Estimates, from a fitted model

Columns: ML-estimated volume per atom [Å³]; ML-estimated linear thermal expansion coefficient [10⁻⁶/K]; ML-estimated bulk modulus [GPa]
nickel orthotitanate (Pnma): 10.30, 10, 175
Ba11Os4O24: 16.00, 13, 95
Ge2Cl2O3: 20.3, 18, 18.0
K4Cd2WCl12: 27.2, 28, 18.4
Rb3NaSiO4: 17.92, 23, 41.6
Ca2MgMoO6: 11.52, 12, 140
Ba6Li2Cr2Ru2O17: 13.92, 14, 88
Pt2.95Pd0.05Ni: 14.11, 11, 257
Li2Mg(CO3)2 (R-3): 9.27, 19, 71
YAl12: 17.90, 17, 78
InCeS3: 23.0, 14, 70
DyAs4HO12: 12.80, 9, 67
K3NaRu2O8 (P-3m1): 16.37, 29, 32.1
Li2Ge2P3O12: 10.69, 8, 93
C11H7Br2SiO: 13.22, 28, 9.3
BaSr3Nb2O9: 15.73, 12, 86
SrH6C2FBrO5 (P-1): 11.33, 25, 26.6
Cd3Sb2Te6: 31.2, 18, 30.9
GeMoP3O11: 12.83, 11, 42.7
Sm3LuTe6: 31.3, 14, 53
Zn7Cu2P6H2O25: 11.52, 7.3, 74
BaBi0.5Pb0.5TeO: 28.9, 17, 39.3
Tb4Lu6Zn3S18: 22.1, 10, 75
Rb0.03K0.97Na2B3Si12O30: 12.45, 11, 66